Ta3Bi2Te6As6 in #51, (001) face by ML-r2SCAN+rVV10 -> γ_surf 0.24 J/m2